{"compound": "tetragonal NiRh2Pt", "space_group": "I-4m2, No. 119", "method": "ML-r2SCAN meta-GGA", "G-modulus [GPa]": 120}
{"compound": "monoclinic Ba3RaPd4F24", "space_group": "Pm, No. 6", "method": "ML-r2SCAN+U and HSE06", "ε_s": 7}
{"compound": "triclinic C15H15F2NO3(101)", "space_group": "P-1, No. 2", "system": "from the bulk band edges", "method": "ML-r2SCAN+rVV10", "ionization potential [eV]": 5.8}
{"compound": "trigonal YTi2N3", "space_group": "P-3m1, No. 164", "method": "ML-r2SCAN meta-GGA", "bulk modulus B [GPa]": 244}
{"compound": "LiSr3IrO6", "space_group": "C2/c", "system": "Li and Sr on each other's sites, charge: 0", "method": "ML-r2SCAN meta-GGA", "formation energy of a close antisite pair [eV]": 1.8}
{"compound": "monoclinic Cs12SrHg11Sb12Se36", "space_group": "Cm, No. 8", "method": "ML-HSE06 hybrid DFT", "ΔH_f [eV/atom]": -0.7}
{"compound": "monoclinic Y8PtCu2(10-1)", "space_group": "C2/m, No. 12", "method": "ML-r2SCAN meta-GGA", "surface energy σ [J m-2]": 1.1}
{"compound": "ScAuSn (100) [F-43m]/CdS (10-10) [P6_3mc]", "method": "ML-r2SCAN+rVV10 with HSE06 band edges", "valence band step from CdS to ScAuSn [eV]": 2.1}
{"compound": "rhombohedral La2AuAl6Si4", "space_group": "R-3m, No. 166", "method": "ML-r2SCAN meta-GGA", "G-modulus [GPa]": 49}
{"compound": "monolayer antimonene on W(111)", "method": "ML-r2SCAN+rVV10", "work of separation without relaxation [J m-2]": 4.4}
{"compound": "hexagonal Mg2W3O8(10-10)", "space_group": "P6_3mc, No. 186", "method": "ML-r2SCAN+U", "surface energy σ [J m-2]": 2.0}
{"compound": "tetragonal Y2AuO2", "space_group": "I4/mmm, No. 139", "method": "ML-r2SCAN meta-GGA", "G-modulus [GPa]": 32}